Neural-network predictions for real and hypothetical materials:

Calculations on Zn3Sb2P4 (P-1) with ML-r2SCAN+rVV10 yield a predicted energy band gap of 0.34 eV. Calculations on palladium indium bismuth antimonide (PdIn4Bi3Sb) (P-43m) with ML-r²SCAN yield a predicted energy band gap of 0.00 eV. Calculations on La4AlPd2 (R-3m) with ML-r²SCAN yield a predicted energy band gap of 0.00 eV. With ML-r2SCAN+rVV10, we obtain for potassium strontium neptunium selenide (K3Sr2NpSe6) (C2/m) a predicted energy band gap of 0.64 eV. With ML-r2SCAN+rVV10, we obtain for calcium magnesium arsenide (Ca2MgAs2) (Ibam) a predicted energy band gap of 1.46 eV. With ML-r²SCAN, we obtain for the Al-Zn-Cu-Pt compound AlZn4Cu4Pt4 (Immm) a predicted energy band gap of 0.00 eV. Calculations on scandium yttrium telluride (Sc3YTe6) (R3) with ML-r2SCAN+rVV10 yield a predicted energy band gap of 0.91 eV. With ML-r²SCAN, we obtain for hafnium nickel boride (HfNi5B2) (Immm) a predicted energy band gap of 0.00 eV. Calculations on cesium tin vanadium bromide (CsSn2VBr8) (P-3) with ML-r2SCAN+U+rVV10 yield a predicted energy band gap of 0.97 eV. Calculations on MnSc2SnO6 (R3) with ML-r2SCAN+U yield a predicted energy band gap of 2.78 eV. Calculations on Rb2MoSeS5 (R3m) with ML-r2SCAN+rVV10 yield a predicted energy band gap of 1.15 eV. With ML-r2SCAN+U, we obtain for CuBiTeO5F (C2/c) a predicted energy band gap of 2.21 eV. With ML-r²SCAN, we obtain for the Tb-Rh-Al compound TbRh4Al (P4/mmm) (remark: 4f levels left out) a predicted energy band gap of 0.00 eV. Calculations on chromium zinc phosphide (CrZn3P4) (I-4m2) with ML-r2SCAN+rVV10 yield a predicted energy band gap of 0.00 eV. With ML-r²SCAN, we obtain for the La-Mg-Cu compound La5Mg4Cu (P4/mmm) a predicted energy band gap of 0.00 eV. With ML-r²SCAN, we obtain for rhodium tungsten gallium sulfide (RhWGa2S6) (P21/m) a predicted energy band gap of 0.22 eV. With ML-r2SCAN+rVV10, we obtain for Mn2SiS4 (Pnma) a predicted energy band gap of 1.48 eV. With ML-r2SCAN+rVV10, we obtain for francium protactinium plutonium sulfide (Fr2PaPuS4) (P2/m) a predicted energy band gap of 0.00 eV. With ML-r2SCAN+D4, we obtain for CuP4O11 (P-1) a predicted energy band gap of 1.60 eV. With ML-r²SCAN, we obtain for CsSc6Zn2Ga6 (P4/m) a predicted energy band gap of 0.00 eV. Calculations on barium zinc oxide (Ba3ZnO4) (Pmc21) with ML-r²SCAN yield a predicted energy band gap of 2.46 eV. With ML-r²SCAN, we obtain for strontium palladium indium silicide (Sr2Pd6InSi) (C2/m) a predicted energy band gap of 0.00 eV. Calculations on CaAl4In2Tc (I4/mmm) with ML-r²SCAN yield a predicted energy band gap of 0.00 eV. Calculations on Cr6Rh2NTe (R-3m) with ML-r²SCAN yield a predicted energy band gap of 0.00 eV. With ML-r²SCAN, we obtain for Zr2CuB4Mo4Ru (P4/m) a predicted energy band gap of 0.00 eV. With ML-r2SCAN+rVV10, we obtain for the Ba-Sr-Ag-Bi compound BaSr3Ag4Bi4 (C2/m) a predicted energy band gap of 0.00 eV. With ML-r²SCAN, we obtain for HfPd4Au5 (P-1) a predicted energy band gap of 0.00 eV. Calculations on sodium niobium nitride (NaNbN2) (P21/c) with ML-r²SCAN yield a predicted energy band gap of 1.76 eV. With ML-r²SCAN, we obtain for AlZn2FePd8Rh3 (P-3m1) a predicted energy band gap of 0.00 eV. With ML-r2SCAN+rVV10, we obtain for nickel tantalum selenide (NiTa2Se4) (P-3m1) a predicted energy band gap of 0.00 eV. With ML-r²SCAN, we obtain for Sr6Nb4Br15 (P-1) a predicted energy band gap of 0.78 eV. With ML-r²SCAN, we obtain for the Ca-Sr-Au compound Ca2SrAu2 (Pnn2) a predicted energy band gap of 0.00 eV.